ML-PBEsol + SOC gives tetragonal YOsGe$_{3}$ (space group I4mm, No. 107) an intrinsic resistivity at 300 K of 39.1 μΩ·cm.

ML-DFT (r2SCAN) predicts that Sc2GaAg2Bi3Pd4 (space group Pm) has an intrinsic resistivity at 300 K of 44.7 μΩ·cm.

ML-DFT (r2SCAN) predicts that NdTh8B2Au3 (space group Cm) has an intrinsic resistivity at 300 K of 140 μΩ·cm.

ML-DFT (r2SCAN) predicts that trigonal ZrV$_{2}$P$_{3}$ (space group P$\bar{3}$m1, No. 164) has an intrinsic resistivity at 300 K of 57 μΩ·cm.

ML-DFT (r2SCAN) predicts that orthorhombic Sc$_{2}$NbC$_{3}$ (space group Pnma, No. 62) has an intrinsic resistivity at 300 K of 41.1 μΩ·cm.

ML-DFT (r2SCAN) predicts that trigonal Lu$_{7}$Ta$_{4}$Cd$_{14}$Rh$_{3}$ (space group P3, No. 143) has an intrinsic resistivity at 300 K of 63 μΩ·cm.

ML-DFT (r2SCAN) gives tetragonal LiCuGe (space group I4/mmm, No. 139) an intrinsic resistivity at 300 K of 13.8 μΩ·cm.

ML-DFT (r2SCAN) predicts that tetragonal Ti$_{9}$CN$_{7}$Cl (space group I4/m, No. 87) has an intrinsic resistivity at 300 K of 45.5 μΩ·cm.

ML-DFT (r2SCAN) predicts that cubic YMg (space group Pm$\bar{3}$m, No. 221) has an intrinsic resistivity at 300 K of 32.7 μΩ·cm.

ML-DFT-PBEsol predicts that LiMo2Rh (space group Fm-3m) has an intrinsic resistivity at 300 K of 17.7 μΩ·cm.

ML-DFT (r2SCAN) predicts that trigonal SrPtRuO$_{6}$ (space group P312, No. 149) has an intrinsic resistivity at 300 K of 130 μΩ·cm.

ML-DFT-PBEsol gives MnRuSn (space group P-62m) an intrinsic resistivity at 300 K of 65 μΩ·cm.

ML-DFT (r2SCAN) gives Li2PtSn (space group P4/m) an intrinsic resistivity at 300 K of 19.4 μΩ·cm.

ML-DFT (r2SCAN) predicts that orthorhombic YLuH$_{2}$C (space group Amm2, No. 38) has an intrinsic resistivity at 300 K of 34.7 μΩ·cm.

ML-DFT-PBEsol predicts that tetragonal MnZn$_{7}$Ge$_{2}$ (space group I4/mcm, No. 140) has an intrinsic resistivity at 300 K of 35.6 μΩ·cm.

ML-PBEsol + SOC gives hexagonal TaCuSn (space group P6$_{3}$mc, No. 186) an intrinsic resistivity at 300 K of 45.3 μΩ·cm.

ML-DFT (r2SCAN) gives hexagonal Sm$_{4}$SnN$_{3}$ (space group P6$_{3}$/mmc, No. 194) an intrinsic resistivity at 300 K of 40.5 μΩ·cm.

ML-PBEsol + SOC predicts that tetragonal ThPtSi$_{3}$ (space group I4mm, No. 107) has an intrinsic resistivity at 300 K of 27.6 μΩ·cm.

ML-DFT (r2SCAN) predicts that trigonal Ta$_{3}$Au$_{2}$C$_{2}$ (space group P$\bar{3}$m1, No. 164) has an intrinsic resistivity at 300 K of 23.8 μΩ·cm.

ML-DFT (r2SCAN) gives Sr3Zn2Ge3 (space group Cmcm) an intrinsic resistivity at 300 K of 90 μΩ·cm.

ML-DFT-PBEsol gives GdIr3N2 (space group P6/mmm) an intrinsic resistivity at 300 K of 41.4 μΩ·cm.

ML-DFT (r2SCAN) predicts that orthorhombic Sc$_{3}$MgC (space group Cmcm, No. 63) has an intrinsic resistivity at 300 K of 66 μΩ·cm.

ML-DFT (r2SCAN) predicts that hexagonal Ag$_{6}$AuBi (space group P$\bar{6}$m2, No. 187) has an intrinsic resistivity at 300 K of 13.2 μΩ·cm.

ML-DFT (r2SCAN) predicts that tetragonal CaAgGa$_{6}$ (space group P4/mmm, No. 123) has an intrinsic resistivity at 300 K of 20.9 μΩ·cm.

ML-DFT (r2SCAN) gives monoclinic Ca$_{7}$Si$_{3}$N$_{2}$ (space group P2/m, No. 10) an intrinsic resistivity at 300 K of 83 μΩ·cm.

ML-DFT (r2SCAN) gives tetragonal Be$_{12}$GeB$_{6}$ (space group P4/nmm, No. 129) an intrinsic resistivity at 300 K of 12.9 μΩ·cm.

ML-DFT (r2SCAN) gives Al2FeB6 (space group R-3m) an intrinsic resistivity at 300 K of 24.9 μΩ·cm.

ML-DFT (r2SCAN) gives orthorhombic Er$_{2}$ScTi$_{2}$Br$_{2}$N$_{3}$ (space group Amm2, No. 38) an intrinsic resistivity at 300 K of 64 μΩ·cm.

ML-DFT (r2SCAN) predicts that orthorhombic Ba$_{2}$Sr$_{3}$Pd$_{2}$ (space group Cmcm, No. 63) has an intrinsic resistivity at 300 K of 64 μΩ·cm.

ML-PBEsol + SOC predicts that hexagonal Ta$_{7}$PS$_{13}$ (space group P6$_{3}$, No. 173) has an intrinsic resistivity at 300 K of 185 μΩ·cm.

ML-DFT (r2SCAN) predicts that Li3Hg (space group Fm-3m) has an intrinsic resistivity at 300 K of 20.5 μΩ·cm.

ML-PBEsol + SOC gives LaTaTiAg (space group P-3m1) an intrinsic resistivity at 300 K of 80 μΩ·cm.